Crystal; Symmetry; Method; 66 component of the elastic stiffness tensor in Voigt notation [GPa]
Tb2OSe2; P21/c, No. 14; ML-r2SCAN; 43
BaGe2; Pnma, No. 62; ML-r2SCAN; 22
C6H6P2O4; Pc, No. 7; ML-r2SCAN+rVV10; 9
Mn2Nb6Al2RuRh; P4/mmm, No. 123; ML-r2SCAN; 65
LaPtSn2; P21/m, No. 11; ML-r2SCAN; 37
Rb2Nb3O5Cl7; C2/c; ML-r2SCAN; 14
Ge2SbSe3; P21/m; ML-r2SCAN+rVV10; 18
Ir3TiRh2; P4/mmm, No. 123; ML-r2SCAN; 165
Rh8Sn5B4; Cmmm, No. 65; ML-r2SCAN; 69
La2IrGe2; C2/m; ML-r2SCAN; 32
LaTe3; Cmcm, No. 63; ML-r2SCAN+rVV10; 13
Li2C2; I41/acd, No. 142; ML-r2SCAN; 39
Au2SrIn; P4/mmm, No. 123; ML-r2SCAN; 23
ScTiPt6; P4/mmm, No. 123; ML-r2SCAN; 133
Ba4Sb2Te; I-42d; ML-r2SCAN+rVV10; 14
Ca2Ru2In; Cmcm; ML-r2SCAN; 33
Sr2Ga4PdAs3; P-4m2, No. 115; ML-r2SCAN; 24
BaFeGe; I4/mmm, No. 139; ML-r2SCAN; 36
SeNbYS4; Imma, No. 74; ML-r2SCAN; 18
HfZrZn4; Amm2, No. 38; ML-r2SCAN; 83
Ti2CoPt6; Fmmm, No. 69; ML-r2SCAN; 116
BiSb3O9; P21/m, No. 11; ML-r2SCAN; 86
CuV(AsO4)2; P21/m, No. 11; ML-r2SCAN; 36
RbPO2S; P-1; ML-r2SCAN+rVV10; 10